Surrogate-model predictions

estimated r²SCAN+rVV10 predicts that Fd-3m La2Zr2O7(110) on C2221 BaNb2O6(010) has a work of separation of 0.81 J/m². estimated r²SCAN+rVV10 predicts that P-3m1 Ba5Ta4O15(0001) on F-43m GaN(111)B has a work of separation of 1.43 J/m². estimated r²SCAN+rVV10 predicts that tetragonal BiOF (001) with a hexagonal NiSb (10-10) overlayer (remark: this method failed a lab check: work of separation) has a work of separation of 0.25 J/m². estimated r²SCAN+rVV10 predicts that hexagonal MoC (11-20) with a cubic TiIr3 (110) overlayer has a work of separation of 5.09 J/m². estimated r²SCAN+rVV10 predicts that P-3m1 TiS2(0001) on R-3c Ga2O3(10-11) has a work of separation of 0.33 J/m². estimated r²SCAN+rVV10 predicts that trigonal Nd2O2Se (0001) with a hexagonal Ta4AlC3 (0001) overlayer (remark: this method failed a lab check: work of separation) has a work of separation of 1.92 J/m². estimated r²SCAN+rVV10 predicts that hexagonal AlB2 (10-11) with a tetragonal WSi2 (001) overlayer has a work of separation of 2.48 J/m². estimated r²SCAN+rVV10 gives Bi (0001) on a Ga-terminated Ti2GaC (0001) (211 MAX structure) substrate (remark: this method has passed no lab check, and failed one on pairs that react) a work of separation of 0.77 J/m². estimated r²SCAN+rVV10 gives P-6m2 NbN(10-10) on P6/mmm YSi2(11-20) a work of separation of 1.59 J/m². estimated r²SCAN+rVV10 gives orthorhombic ZnCl2 (010) with a hexagonal ZnO (10-10) overlayer a work of separation of 0.93 J/m². estimated r²SCAN+rVV10 gives orthorhombic Cs2S3 (110) with a trigonal ZrTe2 (0001) overlayer (remark: this method failed a lab check: work of separation) a work of separation of 0.26 J/m². estimated r²SCAN+rVV10 predicts that Y (0001) on a MoB2 (01−12) (rhombohedral MoB2 structure) substrate (remark: this method has passed no lab check, and failed one on pairs that react) has a work of separation of 3.59 J/m². estimated r²SCAN+rVV10 predicts that MAX-phase Zr2InN (0001) with a bct In (001) overlayer has a work of separation of 2.88 J/m². estimated r²SCAN+rVV10 gives Pm-3m LaCd(100) on C2221 Y3TaO7(010) (remark: this method failed a lab check: work of separation) a work of separation of 1.41 J/m². estimated r²SCAN+rVV10 predicts that orthorhombic GaO2H (100) with a C11b TaNi2 (110) overlayer (remark: this method failed a lab check: work of separation) has a work of separation of 1.11 J/m². estimated r²SCAN+rVV10 gives orthorhombic NiSi (001) with a cubic MgAu (110) overlayer a work of separation of 2.14 J/m². estimated r²SCAN+rVV10 predicts that trigonal SrMg2Sb2 (0001) with a rhombohedral Ba2NF (10-14) overlayer has a work of separation of 1.02 J/m². estimated r²SCAN+rVV10 gives I41md NbAs(001) on Pnma NiSi(011) a work of separation of 3.76 J/m². estimated r²SCAN+rVV10 gives cubic YbHg (111) with a cubic ZrB12 (111) overlayer a work of separation of 3 J/m². estimated r²SCAN+rVV10 gives cubic perovskite KMgH3 (100) with a cubic Cu3NbS4 (100) overlayer a work of separation of 0.7 J/m². estimated r²SCAN+rVV10 predicts that AgMg (110) on a Si-terminated RuSi (111) (caesium chloride structure) substrate (remark: this method has passed no lab check, and failed one on pairs that react) has a work of separation of 2.22 J/m². estimated r²SCAN+rVV10 gives rhombohedral NaHoS2 (0001) with a cubic Ca (111) overlayer (remark: this method failed a lab check: work of separation) a work of separation of 1.11 J/m². estimated r²SCAN+rVV10 gives orthorhombic Ba3P4 (100) with a cubic TaN (100) overlayer (remark: this method failed a lab check: work of separation) a work of separation of 1.19 J/m². estimated r²SCAN+rVV10 predicts that monoclinic NbAs2 (10-1) with a cubic TaIr3 (100) overlayer has a work of separation of 3.22 J/m². estimated r²SCAN+rVV10 predicts that tetragonal PdS (110) with a fcc Cu (111) overlayer (remark: this method failed a lab check: work of separation) has a work of separation of 1.67 J/m². estimated r²SCAN+rVV10 predicts that rhombohedral Y2C (10-14) with a hexagonal Nb2GaC (0001) overlayer has a work of separation of 3.07 J/m². estimated r²SCAN+rVV10 gives tetragonal CuGaSe2 (101) with a rhombohedral HgIn (10-14) overlayer (remark: this method failed a lab check: work of separation) a work of separation of 0.94 J/m². estimated r²SCAN+rVV10 predicts that cubic CoSi2 (111) with a cubic LiZn (111) overlayer has a work of separation of 2 J/m². estimated r²SCAN+rVV10 gives NaCl-type InTe (110) with a cubic Nb3Ge (110) overlayer a work of separation of 2.5 J/m². estimated r²SCAN+rVV10 gives monoclinic Ta2O5 (100) with an α-Li2O (111) overlayer a work of separation of 1.07 J/m². estimated r²SCAN+rVV10 predicts that hexagonal Sc5Si3 (0001) with an orthorhombic RuB2 (100) overlayer has a work of separation of 3.39 J/m². estimated r²SCAN+rVV10 gives B3 BeTe (110) with a L12-ordered CuAu3 (110) overlayer (remark: this method failed a lab check: work of separation) a work of separation of 1.23 J/m².